# ML estimates for known or invented materials (not simulated directly)

With ML-r2SCAN, we obtain for MgLa2O4 (space group Pnma) (at T = 300 K) a lattice thermal conductivity without isotope scattering of 2.69 W/(m K).

With ML-r2SCAN, we obtain for ZrWTeO8 (space group C2) (temperature: 300) an average LTC at 300 K excluding isotope scattering, from r2SCAN Boltzmann transport calculations of 6.9 W/(m K).

Calculations on Sr3CoB4P3N9 (space group P212121) (at T = 300 K) with ML-r2SCAN yield a lattice thermal conductivity without isotope scattering of 2.37 W/(m K).

Calculations on HfNbGeO6 (space group C2/m) (at T = 300 K) with ML-r2SCAN+U yield a lattice thermal conductivity without isotope scattering of 7.4 W/(m K).

With ML-r2SCAN+rVV10, we obtain for Gd3Al2CuBi4Se11 (space group I-4m2) an average LTC at 300 K excluding isotope scattering, from r2SCAN Boltzmann transport calculations of 0.80 W/(m K).

Calculations on gallium ferrite (space group P21/m) (at T = 300 K) with ML-r2SCAN+U yield a lattice thermal conductivity without isotope scattering of 17.3 W/(m K).

Calculations on potassium metagermanate (space group C2/c) (at T = 300 K) with ML-r2SCAN yield a lattice thermal conductivity without isotope scattering of 1.37 W/(m K).

Calculations on Mn2Fe8O3F24 (space group Amm2) (at 300 K) with ML-r2SCAN+U yield a lattice thermal conductivity without isotope scattering of 3.9 W/(m K).

With ML-r2SCAN, we obtain for Sr2TeS (space group R-3m) (at 300 K) a lattice thermal conductivity without isotope scattering of 4.7 W/(m K).

Calculations on ScCa3Sb3 (space group P63/mmc) (at T = 300 K) with ML-r2SCAN yield a lattice thermal conductivity without isotope scattering of 1.56 W/(m K).

With ML-r2SCAN, we obtain for BiMgIO6 (space group P312) (at T = 300 K) a lattice thermal conductivity without isotope scattering of 4.2 W/(m K).

Calculations on RbLaTe2O8 (space group C2/c) (temperature: 300) with ML-r2SCAN yield an average LTC at 300 K excluding isotope scattering, from r2SCAN Boltzmann transport calculations of 2.45 W/(m K).

With ML-r2SCAN+rVV10, we obtain for HgBeTe2 (space group Pmc21) (at T = 300 K) a lattice thermal conductivity without isotope scattering of 2.07 W/(m K).

With ML-r2SCAN+rVV10, we obtain for distorted antiperovskite Ca3AsN (at T = 300 K) a lattice thermal conductivity without isotope scattering of 2.85 W/(m K).

Calculations on C13H10N4O4 (space group P-1) (at T = 300 K) with ML-r2SCAN yield a lattice thermal conductivity without isotope scattering of 1.66 W/(m K).

Calculations on YSI (space group C2) (at 300 K) with ML-r2SCAN+rVV10 yield a lattice thermal conductivity without isotope scattering of 1.69 W/(m K).

With ML-r2SCAN+rVV10, we obtain for CdIn2SnP4 (space group I-4) (at T = 300 K) a lattice thermal conductivity without isotope scattering of 25.6 W/(m K).

Calculations on GeSn2Te3 (space group Cmc21) (temperature: 300) with ML-r2SCAN+rVV10 yield an average LTC at 300 K excluding isotope scattering, from r2SCAN Boltzmann transport calculations of 1.07 W/(m K).

With ML-r2SCAN+rVV10, we obtain for CuInZrSe3 (space group P21/m) (at T = 300 K) a lattice thermal conductivity without isotope scattering of 0.81 W/(m K).

Calculations on RaSr2F6 (space group C2/m) (at T = 300 K) with ML-r2SCAN yield a lattice thermal conductivity without isotope scattering of 2.13 W/(m K).

With ML-r2SCAN, we obtain for BaSrPt2O6 (space group Pmmn) (at T = 300 K) a lattice thermal conductivity without isotope scattering of 7.4 W/(m K).

With ML-r2SCAN+rVV10, we obtain for K2PdS2 (space group Immm) an average LTC at 300 K excluding isotope scattering, from r2SCAN Boltzmann transport calculations of 4.0 W/(m K).

With ML-r2SCAN, we obtain for NbIn4BiSbO13 (space group P212121) (at T = 300 K) a lattice thermal conductivity without isotope scattering of 2.14 W/(m K).

With ML-r2SCAN, we obtain for BaSnAu2Se2S2 (space group P-1) an average LTC at 300 K excluding isotope scattering, from r2SCAN Boltzmann transport calculations of 0.85 W/(m K).